Surrogate-model predictions for known or invented materials (not simulated directly)

[ML-r2SCAN+U] Sr2Pd(SeO3)3 in P-1, no. 2, (1-10) facet, from the bulk band edges: valence band maximum below the vacuum level = 5.87 eV
[ML-r2SCAN meta-GGA] ScPt3 in Pmmn, (001) surface: surface energy σ = 1.85 J m⁻²
[ML-r2SCAN+rVV10] Lu2Si2O7 (110) covered by NbSe2 (0001) (remark: this method failed a lab check): ideal work of separation (W_sep) = 0.37 J m⁻²
[ML-r2SCAN meta-GGA] Ta14Mn3Fe9B22 in I4_1md, no. 109: average linear thermal expansion coefficient at 300 K = 5.6 ppm/K
[ML-r2SCAN+rVV10 with HSE06 band edges] film of δ-NbN (100) on ThOTe (001) (remark: this method failed a lab check): n-type Schottky barrier height = -0.35 eV
[ML-r2SCAN meta-GGA] amorphous W86Fe14 (remark: a learned potential made the glass): ΔE_form = 0.39 eV atom⁻¹
[ML-r2SCAN+rVV10] 1L PtTe2 on a Pt3Sn (111) electrode: work of separation without relaxation = 1.41 J m⁻²
[ML-r2SCAN with hybrid band edges] Pr0.7Zr0.3ON0.43–4H-SiC interface (remark: a learned potential made the glass; this method failed a lab check; 4f levels left out): electron tunneling barrier = -0.19 eV
[ML-r2SCAN+rVV10] Ca3GaAs3 in P6_3/m, no. 176: me* = 0.52 m₀
[ML-r2SCAN+U] Mn2Fe9Te2O17 in P21/m: E_f = -1.57 eV atom⁻¹
[ML-HSE06 hybrid DFT] Ge4S7F2 in C2, no. 5: estimated Eg = 3.54 eV
[ML-r2SCAN+rVV10 with HSE06 band edges] NiAl(110) on CaWO4(001) (scheelite structure): n-type Schottky barrier height = 1.07 eV
[ML-r2SCAN+rVV10] amorphous Si69La31 oxynitride with 82% N (remark: a learned potential made the glass): ΔE_form = -1.67 eV atom⁻¹
[ML-r2SCAN meta-GGA] a-Sb0.36Ge0.35Se0.27S0.02 (remark: a learned potential made the glass): static relative permittivity εr = 29.5
[ML-r2SCAN meta-GGA] amorphous Si49Ni40Al11 oxide (remark: a learned potential made the glass): static relative permittivity εr = 6.43
[ML-HSE06 + SOC] In0.875Ga0.125As0.5625Sb0.4375/GaAs0.0625Sb0.9375 on GaSb(001) (remark: this method failed a lab check): valence band offset of In0.875Ga0.125As0.5625Sb0.4375 with respect to GaAs0.0625Sb0.9375 = -0.16 eV